Estimates, from a fitted model

Columns: ML-estimated dielectric constant; ML-estimated bulk modulus [GPa]
CeBiO3: 34 88
ScMn2PWO9: 14 117
Sr2InFeO5 (strontium indium iron oxide): 16 122
Ba3(VSe4)(VO4): 14 38.3
Zn6Fe4Ni2Sn3O20: 14 177
Sr2NiSi2O7: 8 105
La2MgMnO6 (lanthanum magnesium manganese oxide): 23 150
Gd10Si2Se6O13: 16 112